Surrogate-model predictions

| Crystal | Space group | System | Method | Remark | Result |
|---|---|---|---|---|---|
| diamond cubic Si | Fd-3m, #227 | As_{Si}-Ag_{Si} associate | estimated HSE06 | shallow levels aren't counted | transition level above valence band (0/-1) 0.83 eV |
| Si2N2O | Cmc21, #36 | La_{Si}-C_{Si} associate | surrogate HSE06 | - | binding energy (positive if they attract) (Fermi level at mid-gap) 0.99 eV |
| w-AlN | - | Na_{Al}-Ga_{Al} associate | estimated HSE06 | - | binding energy (positive if they attract) (Fermi level at mid-gap) -0.05 eV |
| diamond-cubic Ge | - | Zn_{Ge}-K_{Ge} associate | ML-predicted HSE06 | - | binding energy (positive if they attract) (between neutral defects) 1.84 eV |